Crystal; Symmetry; Method; E-modulus [GPa]
titanium niobium rhenium carbide (Ti2Nb2Re3C4); No. 187; ML-r2SCAN meta-GGA; 469
GaLa4SeS2; No. 10; ML-r²SCAN+rVV10; 92
GaMnMg7La6Na5; No. 15; ML-r2SCAN meta-GGA; 36
Ba3Si6O9N4; P3; ML-r2SCAN meta-GGA; 143
TmPtF7; P21/c; ML-r2SCAN meta-GGA; 92
neodymium holmium sulfide (NdHo3S6); No. 11; ML-r2SCAN meta-GGA; 98
NiSr2Au5 intermetallic; No. 64; ML-r2SCAN meta-GGA; 67
Ge3AsTe2; No. 12; ML-r²SCAN+rVV10; 48